Surrogate-model predictions

* RbTbSe$_2$(10$\bar{1}$4) [R$\bar{3}$m] on Sr$_4$P$_2$O(101) [I4/mmm]: estimated r2SCAN+rVV10 ideal work of separation 0.77 J m⁻²
* P41212 Ti5Si4(100) on I4/m Ti4O5(100): estimated r2SCAN+rVV10 ideal work of separation 3.28 J m⁻²
* Hf(0001) on S-ended Ti2SC(0001) (211 MAX structure): estimated r2SCAN+rVV10 (remark: this method has passed no lab check, and failed one on pairs that react) ideal work of separation 3.46 J m⁻²
* Pm-3n V3Ge(111) on Fm-3m Rb2PtCl6(111): estimated r2SCAN+rVV10 (remark: this method failed a lab check: work of separation) ideal work of separation 1.77 J m⁻²
* ZrH$_2$(101) [I4/mmm] on FeAs$_2$(010) [Pnnm]: estimated r2SCAN+rVV10 (remark: this method failed a lab check: work of separation) ideal work of separation 1.82 J m⁻²
* W(110) [Im$\bar{3}$m] on Ca$_2$Ge(100) [Pnma]: estimated r2SCAN+rVV10 (remark: this method failed a lab check: work of separation) ideal work of separation 1.25 J m⁻²
* NdN(100) [Fm$\bar{3}$m] on RbDyO$_2$(0001) [R$\bar{3}$m]: estimated r2SCAN+rVV10 ideal work of separation 0.24 J m⁻²
* Cr$_2$O$_3$(10$\bar{1}$1) [R$\bar{3}$c] on SrHfO$_3$(001) [Pnma]: estimated r2SCAN+rVV10 ideal work of separation 1.88 J m⁻²
* Ibam Ti6Ge5(010) on I4/mmm HfH2(101): estimated r2SCAN+rVV10 ideal work of separation 2.58 J m⁻²
* Cmc21 SrBi2Ta2O9(100) on I4/mmm Sr2TiO4(001): estimated r2SCAN+rVV10 ideal work of separation 1.47 J m⁻²
* P63/mmc V2AlC(10-10) on Fm-3m Ag(100): estimated r2SCAN+rVV10 ideal work of separation 1.56 J m⁻²
* CaS(100) [Fm$\bar{3}$m] on As$_2$Te$_3$(100) [C2/m]: estimated r2SCAN+rVV10 ideal work of separation 0.28 J m⁻²
* Ce(111) on Ca-ended CaSnO3(010) (orthorhombic perovskite structure): estimated r2SCAN+rVV10 (remark: this method failed a lab check: a work of adhesion's change between two substrates) ideal work of separation 1.6 J m⁻²
* TbTe(100) [Fm$\bar{3}$m] on Ru(10$\bar{1}$0) [P6$_3$/mmc]: estimated r2SCAN+rVV10 ideal work of separation 2.84 J m⁻²
* Cc Ga2Se3(010) on Fm-3m Xe(111): estimated r2SCAN+rVV10 ideal work of separation 0.18 J m⁻²
* Co(10$\bar{1}$0) [P6$_3$/mmc] on ScAl$_3$(110) [Pm$\bar{3}$m]: estimated r2SCAN+rVV10 ideal work of separation 3.98 J m⁻²
* ScPt(110) [Pm$\bar{3}$m] on Co$_2$AlSi$_2$(0001) [P$\bar{3}$m1]: estimated r2SCAN+rVV10 ideal work of separation 3.24 J m⁻²
* CoGa(110) [Pm$\bar{3}$m] on NiO(100) [Fm$\bar{3}$m]: estimated r2SCAN+rVV10 (remark: this method failed a lab check: work of separation) ideal work of separation 1.1 J m⁻²
* P-6m2 WN(10-10) on R-3m HgIn(01-12): estimated r2SCAN+rVV10 ideal work of separation 0.9 J m⁻²
* Hf$_2$Ge(211) [I4/mcm] on NbRh$_3$(100) [Pm$\bar{3}$m]: estimated r2SCAN+rVV10 ideal work of separation 4.82 J m⁻²
* Pm-3m HoHg(111) on Pmmn Ag3Sn(100): estimated r2SCAN+rVV10 ideal work of separation 1.99 J m⁻²
* NdN(100) [Fm$\bar{3}$m] on NaI(100) [Fm$\bar{3}$m]: estimated r2SCAN+rVV10 ideal work of separation 0.36 J m⁻²
* Os(0001) on top of CaO(110): estimated r2SCAN+rVV10 (remark: this method failed a lab check: a work of adhesion's change between two substrates) ideal work of separation 1.55 J m⁻²
* RuAl(100) [Pm$\bar{3}$m] on Ti$_5$Se$_4$(100) [I4/m]: estimated r2SCAN+rVV10 ideal work of separation 3.73 J m⁻²
* Pb(100) [Fm$\bar{3}$m] on ZnP$_2$(001) [P4$_3$2$_1$2]: estimated r2SCAN+rVV10 (remark: this method failed a lab check: work of separation) ideal work of separation 0.67 J m⁻²
* Fm-3m HfN(100) on Fm-3m NdTe(100): estimated r2SCAN+rVV10 ideal work of separation 1.17 J m⁻²
* NiSi$_2$(110) [Fm$\bar{3}$m] on TiGa$_3$(001) [I4/mmm]: estimated r2SCAN+rVV10 ideal work of separation 2.91 J m⁻²
* Ta$_3$B$_2$(100) [P4/mbm] on Ti$_2$Se(100) [Pnnm]: estimated r2SCAN+rVV10 ideal work of separation 3.69 J m⁻²
* HfN(100) [Fm$\bar{3}$m] on Pd$_3$B(110) [Pnma]: estimated r2SCAN+rVV10 ideal work of separation 2.94 J m⁻²
* P42/mnm RuO2(100) on F-43m ZnSe(110): estimated r2SCAN+rVV10 (remark: this method failed a lab check: work of separation) ideal work of separation 0.65 J m⁻²
* NdSb(100) [Fm$\bar{3}$m] on CoSi(111) [P2$_1$3]: estimated r2SCAN+rVV10 ideal work of separation 2.37 J m⁻²
* Ti(0001) [P6$_3$/mmc] on CuSe$_2$(101) [Pnnm]: estimated r2SCAN+rVV10 ideal work of separation 4.56 J m⁻²